# Surrogate-model predictions for real and hypothetical materials (not calculations)

Calculations on a film of iron (110) on carbon (111) (diamond structure) with ML-r2SCAN+rVV10 with HSE06 band edges yield an n-type Schottky barrier of 3.90 eV.
Calculations on Sc2SiZn (#12) with ML-r2SCAN yield a Drude plasma energy ħΩ_p of 2.88 eV.
With ML-r2SCAN+rVV10, we obtain for FH10NOSeSi16 (#2) an electron effective mass of 1.11 m0.
Calculations on HgIn (01-12) deposited on cubic cesium lead bromide (100) with ML-r2SCAN+rVV10 (remark: this method failed a lab check) yield a work of separation W_sep of 0.40 J m⁻².
Calculations on Lu vacancy in KLuS2 (R-3m) (in the growth that favours it most) with ML-r2SCAN+rVV10 with HSE06 band edges (remark: further charges may be stable) yield a formation energy with the Fermi level at midgap of 2.31 eV.
With ML-HSE06, we obtain for a spinel O4Sc2Zn(100) slab (from the bulk band edges) an IP of 6.68 eV.
Calculations on SrCa4CuAu4O12 (P21/c) with ML-r2SCAN yield a bulk modulus of 101 GPa.
With ML-HSE06 + spin-orbit coupling, we obtain for the GaAs0.375P0.25Sb0.375/In0.125Al0.6875Ga0.1875P heterojunction on a (110) Ge substrate (remark: this method failed a lab check) a band offset CBM(In0.125Al0.6875Ga0.1875P) − CBM(GaAs0.375P0.25Sb0.375) of -0.12 eV.
Calculations on a MgY2Zn7(110) slab (#115) with ML-r2SCAN yield an E_surf of 1.24 J m⁻².
Calculations on glassy Al–B–Ta–O–N (32.2 at.% Al, 4.9 at.% B, 3.7 at.% Ta, 48 at.% O and 11.3 at.% N) with ML-r2SCAN+rVV10 (remark: a learned potential made the glass) yield a Young's modulus of elasticity of 158 GPa.
With ML-r2SCAN with HSE06 band edges, we obtain for the Co_Cu defect in AlCu2GaS2Se2 (#5) (in the growth that favours it most) (remark: further charges may be stable) a formation energy with the Fermi level at midgap of 0.42 eV.
With ML-r2SCAN, we obtain for AgH2InO8P2 (#14) an electron effective mass of 0.49 m0.
Calculations on a Bi3S6Sb(10-2) slab (#11) with ML-r2SCAN+D4 yield an IP of 5.63 eV.
With ML-RPBE, we obtain for the (010) surface of Ni3AsPO8 (P-1) a RPBE adsorption energy of OH of 1.20 eV.
With ML-HSE06, we obtain for Ba2La3Si3O12F (P63/m) an estimated band gap Eg of 6.60 eV.
Calculations on Se migration by the vacancy mechanism in AuSbOSe (P21) (charge: 2, path: the easiest) with ML-r2SCAN on a learned potential's paths yield a migration barrier of 0.77 eV.
Calculations on a film of potassium (110) on magnesium fluoride (101) (rutile structure) with ML-r2SCAN+rVV10 (remark: this method failed a lab check) yield a work of separation W_sep of 0.32 J m⁻².
With ML-HSE06, we obtain for LiNO3 (#136) an ion-clamped dielectric constant of 2.33.
With ML-r2SCAN, we obtain for a Ba8Hg12Po6S5Se9(001) slab (#59) an E_surf of 0.25 J m⁻².
With ML-HSE06 on a learned potential's paths, we obtain for Ru vacancy hopping in GaO24Ru8Sr (#221) (ion charge: 2, path: the easiest) a migration barrier of 2.72 eV.
With ML-r2SCAN, we obtain for Ge3N4 (#14) a formation energy of -0.08 eV/atom.
With ML-r2SCAN, we obtain for the a-SiO2/a-HfO2 interface with Ba–Ga oxide interlayer (cation ratio 75:25) (remark: a learned potential made the glass; this method failed a lab check; the HfO2 is largely crystalline) a threshold voltage shift of -1.064 V.
With ML-r2SCAN with HSE06's shift, we obtain for amorphous Hf46Zr33Y11Ti10 oxide (remark: a learned potential made the glass; this method failed a lab check) an estimated Tauc band gap of 4.52 eV.
Calculations on glassy Hf–Si–Lu–Nb–O (22.6 at.% Hf, 4.7 at.% Si, 4.4 at.% Lu, 2 at.% Nb and 66.3 at.% O) with ML-r2SCAN (remark: a learned potential made the glass) yield a static dielectric constant of 16.0.
With ML-r2SCAN, we obtain for the (001) surface of YMnSi (P4/nmm) a work function of 2.79 eV.
With ML-r2SCAN, we obtain for a F6LiNb3O5(10-1) slab (#15) an IP of 8.76 eV.
With an ML model of a learned potential, we obtain for glassy GeSiSe (atomic ratio Ge:Si:Se = 17:13:70) a density of 3.52 g/cc.
With ML-r2SCAN, we obtain for a dinickel phosphide/cadmium telluride (001) Schottky junction an interface energy per unit area of 0.93 J m⁻².
Calculations on a Cl6Cu2Te(0001) slab (#162) with ML-r2SCAN+rVV10 yield an IP of 6.25 eV.
With ML-r2SCAN, we obtain for the (11-20) surface of ZrSi2N4 (R-3) an E_surf of 1.89 J m⁻².
With ML-r2SCAN, we obtain for Mg3MoO6 (#148) (remark: without LO-TO splitting) a top zone-centre optical mode of 830 cm^-1.
With ML-HSE06, we obtain for LuO3 (Cmcm) an estimated band gap Eg of 1.86 eV.